Output of a DFT surrogate for known or invented materials:

Q: What does ML-r2SCAN+rVV10 with HSE06 band edges give for Au(001) on SrO(110) (rock salt structure)?
A: The n-type SBH is 2.43 eV.

Task: estimate the ML-r2SCAN+rVV10 with HSE06 band edges result for the Au(111)/Ta<sub>3</sub>N<sub>5</sub>(110) interface.
Answer: n-type SBH 0.63 eV

Task: estimate the ML-r2SCAN+rVV10 with HSE06 band edges result for the Co(0001)/BaF<sub>2</sub>(111) interface.
Answer: n-type SBH 3.29 eV

Q: What does ML-r2SCAN+rVV10 with HSE06 band edges give for the Tl(0001)/Bi<sub>2</sub>O<sub>3</sub>(010) interface?
A: The n-type SBH is 1.01 eV.

Task: estimate the ML-r2SCAN+rVV10 with HSE06 band edges result for Re(0001) on HfSiO4(101) (zircon structure).
Answer: n-type SBH 3.54 eV

Q: What does ML-r2SCAN+rVV10 with HSE06 band edges give for the Cu(001)/BaF<sub>2</sub>(110) interface?
A: The n-type SBH is 3.67 eV.

Q: What does ML-r2SCAN+rVV10 with HSE06 band edges give for the Ta(110)/BaF<sub>2</sub>(111) interface?
A: The n-type SBH is 2.36 eV.

Q: What does ML-r2SCAN+rVV10 with HSE06 band edges give for CuAu(101) on Zr-ended SrZrO3(101) (orthorhombic perovskite structure)?
A: The n-type SBH is 2.29 eV.

Task: estimate the ML-r2SCAN+rVV10 with HSE06 band edges result for the Ru(0001)/Sb<sub>2</sub>O<sub>3</sub>(100) interface.
Answer: n-type SBH 1.24 eV

Q: What does ML-r2SCAN+rVV10 with HSE06 band edges give for the Rh(001)/LiGaO<sub>2</sub>(100) interface?
A: The n-type SBH is 1.98 eV.

Q: What does ML-r2SCAN+rVV10 with HSE06 band edges give for Sb(0001) on InTaO4(−111) (wolframite structure)?
A: The n-type SBH is 2.08 eV.

Q: What does ML-r2SCAN+rVV10 with HSE06 band edges give for the Cu<sub>3</sub>Au(111)/BaO-terminated BaZrO<sub>3</sub>(001) interface?
A: The n-type SBH is 2.09 eV.